At the ML-HSE06 + spin-orbit coupling level, Cd0.625Mg0.375S0.4375Se0.5625/InAs, strained to InP (001) (remark: this method failed a lab check) shows a VBM of Cd0.625Mg0.375S0.4375Se0.5625 relative to InAs of -1.44 eV.
At the ML-HSE06 + spin-orbit coupling level, In0.0625Al0.875Ga0.0625As/AlAs, strained to GaSb (001) (remark: this method failed a lab check) shows a VBM of In0.0625Al0.875Ga0.0625As relative to AlAs of 0.06 eV.
According to ML-HSE06 + spin-orbit coupling, In0.75Al0.25As/Hg0.25Zn0.75Te on GaSb(110) (remark: this method failed a lab check) has a VBM of In0.75Al0.25As relative to Hg0.25Zn0.75Te of -0.18 eV.
At the ML-HSE06 + spin-orbit coupling level, InAs0.75P0.25/GaAs0.3125Sb0.6875 on InP(001) (remark: this method failed a lab check) shows a VBM of InAs0.75P0.25 relative to GaAs0.3125Sb0.6875 of -0.55 eV.
According to ML-HSE06 + spin-orbit coupling, AlAsP (25% P)/CdMgS (18.75% Cd), strained to GaAs (001) (remark: this method failed a lab check) has a VBM of AlAs0.75P0.25 relative to Cd0.1875Mg0.8125S of 1.87 eV.
At the ML-HSE06 + spin-orbit coupling level, MgTe/CdMgTe (93.75% Cd), strained to CdTe (001) (remark: this method failed a lab check) shows a VBM of MgTe relative to Cd0.9375Mg0.0625Te of -0.62 eV.
At the ML-HSE06 + spin-orbit coupling level, CdMgSe (31.25% Cd)/InAlP (62.5% In), strained to In0.125Al0.875As (001) (remark: this method failed a lab check) shows a VBM of Cd0.3125Mg0.6875Se relative to In0.625Al0.375P of -0.72 eV.
According to ML-HSE06 + spin-orbit coupling, In0.1875Al0.8125Sb/In0.375Al0.625As0.75P0.25 on GaAs(110) (remark: this method failed a lab check) has a VBM of In0.1875Al0.8125Sb relative to In0.375Al0.625As0.75P0.25 of 1.20 eV.
According to ML-HSE06 + spin-orbit coupling, InGaAs (43.75% In)/ZnTe, strained to InP (110) (remark: this method failed a lab check) has a VBM of In0.4375Ga0.5625As relative to ZnTe of -0.06 eV.
According to ML-HSE06 + spin-orbit coupling, InAlSb (81.25% In)/InGaSb (93.75% In), strained to InSb (001) (remark: this method failed a lab check) has a VBM of In0.8125Al0.1875Sb relative to In0.9375Ga0.0625Sb of -0.06 eV.
At the ML-HSE06 + spin-orbit coupling level, GaPSb (31.25% Sb)/InAlP (25% In), strained to GaAs (001) (remark: this method failed a lab check) shows a VBM of GaP0.6875Sb0.3125 relative to In0.25Al0.75P of 1.00 eV.
According to ML-HSE06 + spin-orbit coupling, InAlP (56.25% In)/In0.1875Al0.8125As0.9375P0.0625, strained to In0.0625Al0.9375As (001) (remark: this method failed a lab check) has a VBM of In0.5625Al0.4375P relative to In0.1875Al0.8125As0.9375P0.0625 of -0.28 eV.
At the ML-HSE06 + spin-orbit coupling level, InAsP (81.25% P)/InAlAs (81.25% In), strained to AlAs0.5Sb0.5 (001) (remark: this method failed a lab check) shows a VBM of InAs0.1875P0.8125 relative to In0.8125Al0.1875As of -0.29 eV.
According to ML-HSE06 + spin-orbit coupling, AlGaP (50% Al)/GaAsP (12.5% P), strained to GaP (001) (remark: this method failed a lab check) has a VBM of Al0.5Ga0.5P relative to GaAs0.875P0.125 of -0.94 eV.
At the ML-HSE06 + spin-orbit coupling level, AlAs/Zn0.25Mg0.75S on GaSb(001) (remark: this method failed a lab check) shows a VBM of AlAs relative to Zn0.25Mg0.75S of 1.66 eV.
At the ML-HSE06 + spin-orbit coupling level, In0.1875Al0.0625Ga0.75As/Al0.5Ga0.5As0.1875P0.8125 on Ge(110) (remark: this method failed a lab check) shows a VBM of In0.1875Al0.0625Ga0.75As relative to Al0.5Ga0.5As0.1875P0.8125 of 0.63 eV.
At the ML-HSE06 + spin-orbit coupling level, In0.125Ga0.875As0.6875Sb0.3125/HgZnS (31.25% Hg), strained to GaAs (001) (remark: this method failed a lab check) shows a VBM of In0.125Ga0.875As0.6875Sb0.3125 relative to Hg0.3125Zn0.6875S of 1.57 eV.
According to ML-HSE06 + spin-orbit coupling, CdSe/Hg0.6875Cd0.125Mg0.1875Te, strained to CdTe (001) (remark: this method failed a lab check) has a VBM of CdSe relative to Hg0.6875Cd0.125Mg0.1875Te of -0.62 eV.
At the ML-HSE06 + spin-orbit coupling level, Al0.1875Ga0.8125As0.5P0.5/InGaP (25% In), strained to GaAs0.0625P0.9375 (001) (remark: this method failed a lab check) shows a VBM of Al0.1875Ga0.8125As0.5P0.5 relative to In0.25Ga0.75P of 0.15 eV.
At the ML-HSE06 + spin-orbit coupling level, InGaN (12.5% In)/MgZnO (31.25% Mg), strained to GaN (0001) (remark: this method failed a lab check) shows a VBM of In0.125Ga0.875N relative to Mg0.3125Zn0.6875O of 0.34 eV.
At the ML-HSE06 + spin-orbit coupling level, Al0.8125Ga0.1875As0.4375P0.5625/AlAs, strained to GaP (001) (remark: this method failed a lab check) shows a VBM of Al0.8125Ga0.1875As0.4375P0.5625 relative to AlAs of -0.24 eV.
According to ML-HSE06 + spin-orbit coupling, Al0.9375Ga0.0625As0.5Sb0.5/GaSb, strained to Al0.9375Ga0.0625Sb (001) (remark: this method failed a lab check) has a VBM of Al0.9375Ga0.0625As0.5Sb0.5 relative to GaSb of -0.55 eV.
According to ML-HSE06 + spin-orbit coupling, SiGe (37.5% Ge)/Al0.3125Ga0.6875As0.5625Sb0.4375, strained to In0.875Al0.125P (110) (remark: this method failed a lab check) has a VBM of Si0.625Ge0.375 relative to Al0.3125Ga0.6875As0.5625Sb0.4375 of 0.03 eV.
At the ML-HSE06 + spin-orbit coupling level, In0.375Al0.625As0.75P0.25/In0.3125Al0.6875P on InP(001) (remark: this method failed a lab check) shows a VBM of In0.375Al0.625As0.75P0.25 relative to In0.3125Al0.6875P of 0.20 eV.